About these data: all values are estimated by a machine-learned model of the named method and are neither calculated nor measured. Some random noise has been added.

Method: estimated HSE06; property: binding energy (neutral pair relative to its separate neutral parts, positive if bound); structure: a defect pair in 3C-SiC with substitutional As on the Si site next to substitutional N on the C site; value: about 0.8 eV.
We report the estimated HSE06 pair binding energy (energy of the isolated neutral defects minus that of the neutral pair) for a pair of adjacent defects in zinc-blende InP comprising a single H interstitial and W at an interstitial site as about 2.1 eV.
The estimated r2SCAN result for the segregation energy (energy change on moving the dopant from inside the semiconductor to its most stable interface site) of the Li interstitial at the interface between In (body-centred tetragonal) and SiGe(001) (remark: an idealized interface) is -0.78 eV.
Next is one F atom in an interstitial position next to S at an interstitial site in HfZrO4, where estimated HSE06 puts the association energy (energy released on pairing, with all species neutral) at about 1.2 eV.
For a system consisting of C at an interstitial site and one B atom in place of a host Ga atom on neighbouring sites in Ga2O3 (C2/m), the estimated HSE06 pair binding energy (neutral charge states, negative if unbound) is 1.7 eV.
